ML-r2SCAN gives a Na23N8H(110) slab [Pmn2_1, orthorhombic] a specific surface energy of 0.31 J m⁻². ML-r2SCAN predicts that the Ca_Ga–Ga_Ca double antisite in ordered Ba0.5Ca0.5Ga2O4 [P-31m, trigonal] (charge: 0) has a formation energy of a pair of neighbouring anti-site defects of 2.73 eV. ML-r2SCAN gives RaAuBr6 (radium gold bromide) [P-1, triclinic] (at T = 300 K) an isotopically pure lattice thermal conductivity of 0.45 W/m·K. ML-HSE06 predicts that Ir2TiO5 [C2/c] has a predicted band gap Eg of 1.64 eV. ML-r²SCAN+rVV10 gives C20H16Cl6N4O4 [P-1] an electron band mass of 7.0 m_e. ML-r²SCAN+rVV10 gives a P4ON6(010) slab [Pnnm, orthorhombic] an ionization energy of 7.68 eV. ML-r²SCAN with HSE06's shift predicts that a-Hf0.61Al0.39O0.722N0.722 (remark: a learned potential made the glass; this method failed a lab check) has a predicted Tauc optical gap of 3.53 eV. ML-r2SCAN gives Ti5N4 (titanium nitride) [C2/m, monoclinic] a predicted band gap Eg of 0.00 eV. ML-r²SCAN+rVV10 predicts that a film of Mo(110) on Na2O(111) (antifluorite type) (remark: this method failed a lab check) has a work of separation of 0.57 J m⁻². ML-r²SCAN+D3 gives amorphous Ge10Si13Se49Te28 (remark: a learned potential made the glass) a predicted bandgap energy with band tails omitted of 1.45 eV. ML-r²SCAN+rVV10 predicts that amorphous Zn48Si34Ag9W9 oxide (remark: a learned potential made the glass) has a density of 4.70 g/cm^3. an ML model of the study of adsorption in HSE06+D4 (starting from r²SCAN+rVV10's structures) gives an intermetallic Hf6Rh2Al(100) slab [Immm, orthorhombic] a ΔE_ads of S (HSE06-D4) of -3.88 eV.